Compound	Space group	System	Theory	Remark	Result
Y$_4$GeP$_7$	No. 129	-	ML-r²SCAN	-	predicted energy band gap 0.0 eV
ordered MgSnAs$_{1.5}$P$_{0.5}$(100)	No. 5	from the bulk band edges	ML-r²SCAN	-	ionization potential 5.5 eV
Y$_2$Ba$_3$Ge$_3$	No. 63	-	ML-r²SCAN	-	Drude plasma frequency 0.8 eV
rock salt TmN(210)	-	from the bulk band edges	ML-HSE	4f levels left out	ionization potential 3.7 eV